Estimated by a model fitted to DFT

surrogate r2SCAN+rVV10 gives P21/c Pd7Se2(001) on Pm-3m PbTiO3(110) (remark: this method failed a lab check: work of separation) a work of separation of 1.08 J/m².